Values estimated by a neural network for known or invented materials.

Calculations on orthorhombic AcCuS<sub>2</sub> (space group P2<sub>1</sub>2<sub>1</sub>2<sub>1</sub>) with ML-DFT-r2SCAN yield an electronic dielectric constant of 7.24.
With ML-DFT-r2SCAN, we obtain for hexagonal Sc<sub>2</sub>PN (space group P6<sub>3</sub>/mmc) a bulk modulus B<sub>0</sub> of 140 GPa.